{"formula": "orthorhombic Mg2Cu4In", "sg": "Immm", "xc": "ML-r2SCAN", "ε″(633 nm)": 14.2}